Compound, Symmetry, Case, Method, Result
Rb₂Hf₃Ti₆Ge₃O₂₂, P2₁/c, -, ML-r²SCAN, "Tr(κL)/3 of the isotopically pure material at 300 K (BTE, r2SCAN functional) 3.09 W/mK"
K₂Na₂ZnTeO₆, C2, evaluated at temperature T = 300 K, ML-r²SCAN, κ_lat without phonon-isotope scattering 2.26 W/mK
Fe₂SiGeS₄, P1̄, evaluated at temperature T = 300 K, ML-r²SCAN+rVV10, κ_lat without phonon-isotope scattering 5.2 W/mK
Zr₅Cu₆Sn₈O₂₇, C2, evaluated at temperature T = 300 K, ML-r²SCAN, κ_lat without phonon-isotope scattering 1.58 W/mK
Cs₂V₃Zn₂B₂P₁₂O₄₁, P1, evaluated at temperature T = 300 K, ML-r²SCAN+U, κ_lat without phonon-isotope scattering 1.33 W/mK
AlO(OH), P2₁/m, -, ML-r²SCAN, "Tr(κL)/3 of the isotopically pure material at 300 K (BTE, r2SCAN functional) 28.6 W/mK"
YOI, P4/nmm, temperature: 300, ML-r²SCAN+rVV10, "Tr(κL)/3 of the isotopically pure material at 300 K (BTE, r2SCAN functional) 6.2 W/mK"
Cs₃TaS₁₃, P2₁/c, evaluated at temperature T = 300 K, ML-r²SCAN+rVV10, κ_lat without phonon-isotope scattering 0.42 W/mK
Cs6Ti3Mn4Au3Se20, P21, at 300 K, ML-r²SCAN+rVV10, κ_lat without phonon-isotope scattering 0.39 W/mK
CuAlTe₂, Pca2₁, evaluated at temperature T = 300 K, ML-r²SCAN+rVV10, κ_lat without phonon-isotope scattering 7.3 W/mK
LiGaSi₇P₂, P2₁/m, temperature: 300, ML-r²SCAN, "Tr(κL)/3 of the isotopically pure material at 300 K (BTE, r2SCAN functional) 7.3 W/mK"
Rb₃Ac₂AuS₄, R3̄m, evaluated at temperature T = 300 K, ML-r²SCAN, κ_lat without phonon-isotope scattering 1.56 W/mK
LaGaRuO₆, P4₂nm, evaluated at temperature T = 300 K, ML-r²SCAN, κ_lat without phonon-isotope scattering 2.68 W/mK
Bi2SnS4, Pnma, at 300 K, ML-r²SCAN, κ_lat without phonon-isotope scattering 0.94 W/mK
KNaAl₂Te₄, P4/mcc, evaluated at temperature T = 300 K, ML-r²SCAN+rVV10, κ_lat without phonon-isotope scattering 1.33 W/mK
bodieite (Bi₂(SO₄)(TeO₃)₂), -, evaluated at temperature T = 300 K, ML-r²SCAN, κ_lat without phonon-isotope scattering 0.97 W/mK